# Neural-network predictions for possibly hypothetical materials (not first-principles results)

- Na2Pd3Se4 (Fddd): ML-r2SCAN meta-GGA effective LO phonon energy ħω_LO 14 meV
- orthorhombic SrB5O7F3 (Cmc2_1): ML-r2SCAN meta-GGA effective LO phonon energy ħω_LO 76 meV
- monoclinic Sr3Sc2N4 (P2/m): ML-r2SCAN meta-GGA effective LO phonon energy ħω_LO 51 meV
- orthorhombic FeCoO3 (Pnma): ML-r2SCAN+U effective LO phonon energy ħω_LO 66 meV
- Ba2NiF6 (R-3m): ML-r2SCAN meta-GGA effective LO phonon energy ħω_LO 40 meV
- monoclinic Ta6Zn3Cd5Te2O27 (P2_1/m): ML-r2SCAN meta-GGA effective LO phonon energy ħω_LO 60 meV
- triclinic BaNd2CuO5 (P-1): ML-r2SCAN meta-GGA effective LO phonon energy ħω_LO 53 meV
- Mg3BeS4 (Pmn21): ML-r2SCAN meta-GGA effective LO phonon energy ħω_LO 57 meV
- monoclinic LiGdO2 (P2_1/c): ML-r2SCAN meta-GGA effective LO phonon energy ħω_LO 68 meV
- Rb2TiAlO4 (R-3m): ML-r2SCAN meta-GGA effective LO phonon energy ħω_LO 50 meV
- triclinic BaY2O4 (P-1): ML-r2SCAN meta-GGA effective LO phonon energy ħω_LO 61 meV
- orthorhombic Nd2HfS5 (Pnma): ML-r2SCAN meta-GGA effective LO phonon energy ħω_LO 35 meV
- hexagonal YInSeS (P-6m2): ML-r2SCAN+rVV10 and r2SCAN effective LO phonon energy ħω_LO 22 meV
- YRh3Se6 (R-3): ML-r2SCAN meta-GGA effective LO phonon energy ħω_LO 18 meV
- orthorhombic TmScS3 (Pnma): ML-r2SCAN meta-GGA effective LO phonon energy ħω_LO 37 meV
- monoclinic ZrTeO5 (C2/c): ML-r2SCAN meta-GGA effective LO phonon energy ħω_LO 75 meV
- triclinic InGaO3 (P-1): ML-r2SCAN meta-GGA effective LO phonon energy ħω_LO 67 meV
- monoclinic FeAs2P2PdS12 (C2): ML-r2SCAN+rVV10 and r2SCAN effective LO phonon energy ħω_LO 29 meV
- orthorhombic BaZnHf2N4 (Cmcm): ML-r2SCAN meta-GGA effective LO phonon energy ħω_LO 58 meV
- orthorhombic Ba2Ga6O11 (Pnnm): ML-r2SCAN meta-GGA effective LO phonon energy ħω_LO 50 meV
- trigonal AgH2PO2 (P3m1): ML-r2SCAN meta-GGA effective LO phonon energy ħω_LO 37 meV
- Ba3YInS6 (R-3c): ML-r2SCAN+rVV10 and r2SCAN effective LO phonon energy ħω_LO 34 meV
- AuGeNbO5 (R-3m): ML-r2SCAN meta-GGA effective LO phonon energy ħω_LO 64 meV
- triclinic BaCaSi3O8 (P-1): ML-r2SCAN meta-GGA effective LO phonon energy ħω_LO 52 meV
- ZnAl2Te3Se (P1): ML-r2SCAN+rVV10 and r2SCAN effective LO phonon energy ħω_LO 32 meV
- orthorhombic Ge2TeS6 (C222_1): ML-r2SCAN+rVV10 and r2SCAN effective LO phonon energy ħω_LO 26 meV
- monoclinic Ba3LaAlGeO8 (Pc): ML-r2SCAN meta-GGA effective LO phonon energy ħω_LO 47 meV
- tetragonal Ba5Tm8Cd4O21 (I4/m): ML-r2SCAN meta-GGA effective LO phonon energy ħω_LO 56 meV
- hexagonal BiTeH (P6_3mc): ML-r2SCAN+rVV10 and r2SCAN effective LO phonon energy ħω_LO 23 meV
- MgGa4O7 (Pmn21): ML-r2SCAN meta-GGA effective LO phonon energy ħω_LO 62 meV
- tetragonal CuGd2PdO5 (P4/mbm): ML-r2SCAN meta-GGA effective LO phonon energy ħω_LO 49 meV
- orthorhombic Ca4LaYP2N8 (Pmn2_1): ML-r2SCAN meta-GGA effective LO phonon energy ħω_LO 61 meV